Machine-learning estimates (not calculations).

According to ML-r2SCAN+rVV10, amorphous As17S83 (at.%) (remark: a learned potential made the glass) has a volumetric mass density of 2.42 g cm⁻³.
At the ML-r2SCAN+rVV10 level, amorphous Te42B26Si23La9 oxynitride with 48% N (remark: a learned potential made the glass) shows a volumetric mass density of 4.39 g cm⁻³.
At the ML-DFT-r2SCAN level, amorphous Cu55Zn25B11P9 (at.%) (remark: a learned potential made the glass) shows a volumetric mass density of 7.43 g cm⁻³.
According to ML-r2SCAN+rVV10, amorphous (HfO2)0.466(ZrO2)0.398(Al2O3)0.068(Sc2O3)0.068 (remark: a learned potential made the glass) has a volumetric mass density of 6.85 g cm⁻³.
According to ML-r2SCAN+rVV10, amorphous Ga9Ge26Se65 (at.%) (remark: a learned potential made the glass) has a volumetric mass density of 4.31 g cm⁻³.
At the ML-r2SCAN+rVV10 level, amorphous (GeO2)0.469(Bi2O3)0.235(TiO2)0.296 (remark: a learned potential made the glass) shows a volumetric mass density of 6.06 g cm⁻³.
At the ML-r2SCAN+rVV10 level, amorphous (La2O3)0.504(SiO2)0.496 (remark: a learned potential made the glass) shows a volumetric mass density of 5.32 g cm⁻³.
At the ML-r2SCAN+rVV10 level, amorphous Fe55N23Sc16Ta6 oxide (remark: a learned potential made the glass) shows a volumetric mass density of 4.80 g cm⁻³.
According to ML-r2SCAN+rVV10, amorphous (Al2O3)0.93(Y2O3)0.07 (remark: a learned potential made the glass) has a volumetric mass density of 3.35 g cm⁻³.
According to ML-r2SCAN+rVV10, amorphous Si0.88Sr0.07B0.05O1.316N0.393 (remark: a learned potential made the glass) has a volumetric mass density of 2.58 g cm⁻³.
At the ML-DFT-r2SCAN level, amorphous Fe27Ge58P15 (at.%) (remark: a learned potential made the glass) shows a volumetric mass density of 5.93 g cm⁻³.
At the ML-r2SCAN+rVV10 level, amorphous Zn56Ta32Hf12 oxide (remark: a learned potential made the glass) shows a volumetric mass density of 7.26 g cm⁻³.